Within ML-r2SCAN, CeRh2As2 (P4/nmm) is found to have a shear modulus of 52 GPa.
Within ML-r²SCAN+rVV10, a-Ge60Te25S15 (remark: a learned potential made the glass) is found to have a density of 4.99 g/cm³.
Within ML-r2SCAN, Ta2Si on AlN(000-1) is found to have an interface energy of 2.78 J/m².
CsIF6 (R-3m) was studied in ML-r2SCAN, where its electron effective mass equals 3.0 electron masses.
Within ML-r²SCAN+rVV10 with HSE06 band edges, the hexagonal Ta2AlC(0001)/monoclinic hafnium oxide (11-1) contact (remark: this method failed a lab check) is found to have an electron barrier of 1.39 eV.
Within ML-r2SCAN, Ba2RhAg3Sn4 (R3) is found to have a plasma frequency of 3.78 eV.
the β-AlGaO3/β-(AlxIn1−x)2O3 (x = 0.75) heterojunction, strained to β-AlGaO3 (−201) was studied in an ML model of a dielectric-dependent hybrid with spin–orbit coupling (remark: this method failed a lab check), where its electron barrier from the first layer into the second equals 0.03 eV.
Rb3Ce2BiSe6 (C2/m) was studied in ML-r²SCAN+rVV10, where its shear modulus equals 21.0 GPa.
Within ML-r²SCAN+rVV10, the cobalt(0001)–diplatinum silicide (101) (ThH2 type) interface (remark: this method failed a lab check) is found to have a work of separation of 3.20 J/m².
Within an ML model of a learned potential, amorphous Sb84Sc16 oxynitride with 35% N is found to have a density of 5.07 g/cm³.
the gold(001)–lanthanum phosphate (001) (monazite type) interface was studied in ML-r²SCAN+rVV10 (remark: this method failed a lab check), where its work of separation equals 0.61 J/m².
Within ML-r²SCAN+rVV10 with HSE06 band edges, the cubic nickel monoaluminide (110)/cubic Ca3SnO(110) contact (remark: this method failed a lab check) is found to have an electron barrier of 0.65 eV.